Output of a DFT surrogate for real and hypothetical materials (not calculations):

* amorphous As34Se47S19: ML-r²SCAN+rVV10 (remark: a learned potential made the glass) E 14 GPa
* melt-quenched amorphous Hf0.56Al0.24Na0.2O1.58: ML-r²SCAN+rVV10 (remark: a learned potential made the glass) E 122 GPa
* amorphous Nb62As38 oxide: ML-r²SCAN+rVV10 (remark: a learned potential made the glass) E 57 GPa
* a-Zr16.9Al15.4Si3.6O64.1: ML-r²SCAN+rVV10 (remark: a learned potential made the glass) E 136 GPa